Calculated results with some random noise added

## zircon-type ZrSiO4, P substituting for Si paired with a missing O atom
approximate HSE06 results
energy of the -1/-3 transition below the conduction band bottom: 1.03 eV

## m-HfO2, yttrium at a hafnium site paired with yttrium in place of one hafnium atom
approximate HSE06 results
CBM-referenced depth of ε(0/-1): 5.33 eV

## HfZrO4 (Pc), Si on Hf's site next to Sr on Hf's site, an ordered alloy
approximate HSE06 results
remark: the host may rearrange around Si_Hf–Sr_Hf(0)
CBM-referenced depth of ε(0/-2): 3.65 eV

## quartz (SiO2) (P3221), As_Si substitutional defect immediately neighbouring As on the Si sublattice
approximate HSE06 results
remark: the host may rearrange around As_Si–As_Si(0)
depth of the +2/0 level below the CBM: 5.17 eV